# Neural-network predictions for materials that may not exist

Within ML-r2SCAN+rVV10, Th2AuSi3 [I4/m, tetragonal] is found to have a shear modulus of 63 GPa.
Within ML-r2SCAN+rVV10, Cs3RbPo2 [P-4m2] (temperature: 300) is found to have a r2SCAN-BTE orientationally averaged lattice thermal conductivity at 300 K in the isotopically pure limit of 0.6 W/m-K.
The (010) face of NiIrSi [Pnma, orthorhombic] was studied in ML-DFT-r2SCAN, where its E_vac − E_F equals 5.0 eV.
Within ML-HSEsol, ordered CuInSe1.5S0.5 [Pmn21, orthorhombic] is found to have a low-frequency dielectric constant of 11.
Within ML-r2SCAN+rVV10, Rb2LaPuSe4 [P2/m] (remark: without LO-TO splitting) is found to have an ω_max(Γ) of 179 1/cm.
Within ML-r2SCAN+U and HSE06, BaTe2O6 [Cmcm] is found to have a high-frequency dielectric constant of 4.0.
Within ML-r2SCAN+rVV10, the (111) surface of Pt2PdAl [I4/mmm] is found to have an E_vac − E_F of 5.0 eV.
C10H9N3O2 [P-1, triclinic] was studied in ML-r2SCAN+rVV10, where its effective mass of electrons equals 7 m0.